Machine-learning estimates, not calculations

{"formula": "cubic YPd3(111)/hexagonal NdGa2(0001)", "xc": "surrogate r2SCAN+rVV10", "work of separation [J/m²]": 2.88}